Output of a DFT surrogate (not first-principles results)

Compound	Symmetry	Theory	Remark	Highest zone-center phonon frequency [cm-1]
Ni3SiB	C2/m	ML-r²SCAN	without LO-TO splitting	693
RbAs2	C2/m	ML-r2SCAN+rVV10	without LO-TO splitting	265